## AuCu3Ge4Y2 in No. 115
ML-r2SCAN results
formation energy: -0.48 eV per atom

## amorphous Al45Si37Mg12Sc6 oxide
ML-r2SCAN results
remark: a learned potential made the glass
formation energy: -3.05 eV/atom

## Sc2IrPd in I4cm, (112) surface
ML-r2SCAN results
surface energy: 1.58 J/m²

## amorphous zirconium-boron-phosphorus (61 at.% Zr, 17 at.% B and 22 at.% P)
ML-r2SCAN results
remark: a learned potential made the glass; the modulus is about 15% above a fully relaxed glass's
Young's modulus: 134 GPa

## Sn-terminated orthorhombic perovskite-type CaSnO3 (010) with a W (110) overlayer
ML-r²SCAN+rVV10 with HSE06 band edges results
electron barrier: 0.81 eV

## interface between In3Ti and a-HfO2
ML-r2SCAN results
remark: a learned potential made the glass; this method failed a lab check
effective work function: 3.87 eV

## Li2S3SeTl2 in No. 5
ML-r²SCAN and HSE06 results
static dielectric constant: 9.9

## melt-quenched amorphous Nb17.9Zr12.4O69.7
ML-r2SCAN results
remark: a learned potential made the glass
static dielectric constant: 23.3

## IrNiO6Sr2 in No. 6
ML-r²SCAN+U results
formation energy: -1.99 eV per atom

## B3Co3FePr2 in No. 35
ML-r2SCAN results
bulk modulus: 138 GPa

## Al2GaN3 in No. 36, (010) surface plane
ML-r2SCAN results
ionization energy: 5.95 eV

## Ir2TiSn in I4/mmm, (001) surface
ML-r2SCAN results
work function: 4.26 eV